Machine-learned estimates follow: all values approximate what the named method would give, and none is a calculation or measurement. Some random noise has been added.

The value we adopt for the estimated HSE06 binding energy (positive if they attract) (between neutral defects) of Cr in an interstitial position neighboring Nb in an interstitial position (Cr_i–Nb_i) in ZnTe is 2.5 eV.
The estimated r²SCAN result for the solute segregation energy (energy with the dopant at its preferred interface site less that with it in the semiconductor) of interstitial H at the interface that Si(100) forms with PdGe (remark: an idealized interface) is about -1.2 eV.
The estimated HSE06 functional places the association energy for neutral pair from neutral constituents (isolated defects minus complex) for Ni_Si-Ni_Si in zinc-blende GeSi (ordered alloy phase) at about 0.37 eV.
The predicted relaxed adhesion energy (work per area to split the interface, minimized over which surface keeps the impurity) for the Mo(110)/AlPO₄(101̄2) stack with 1.0e15 H atoms per square centimetre between the layers (remark: not checked against measurements), using estimated r²SCAN, is 0.49 J m⁻².
For the Au(111)-on-MoN-terminated MoN(112̄0) interface carrying 1/2 ML of C (remark: this method has passed no lab check, and failed one on pairs that react), the interfacial work of separation (both surfaces relaxed, impurity retained by the one that binds it more strongly) expected from estimated r²SCAN+rVV10 is about 1.98 J m⁻².
Next is the interface between Co(0001) and quartz-type SiO₂(0001) containing H at 4.9 atoms per nm² (remark: this method failed a lab check: a work of adhesion's change between two substrates), where estimated r²SCAN+rVV10 puts the relaxed separation energy per unit area at 0.4 J m⁻².
Entry for the Ag(001)-on-C49-type TiSi₂(111) interface carrying a sheet density of 1.1e15 Zr atoms per cm² (remark: this method has passed no lab check, and failed one on pairs that react): estimated r²SCAN+rVV10 separation energy per unit area (after relaxation, impurity kept on the side that minimizes the energy) = 2.8 J m⁻².
Applied to a defect pair of a substitutional vanadium impurity at the Ge site and a substitutional Na impurity at the Si site in zinc-blende Si0.5Ge0.5 (an ordered alloy), estimated HSE06 gives the binding energy (positive if they attract) (between neutral defects) as 2.6 eV.
For TaSi₂ on Ge(111) with a single Zn atom replacing Ge at the interface (remark: an idealized interface), we find the estimated r²SCAN interfacial dopant segregation energy to be -0.4 eV.
With estimated r²SCAN, the segregation energy (final minus initial energy as the dopant leaves the semiconductor interior for the best interface site) for an interstitial W atom placed at the Nb₃Ir-on-Si(111) interface (remark: an idealized interface) is -2.7 eV.
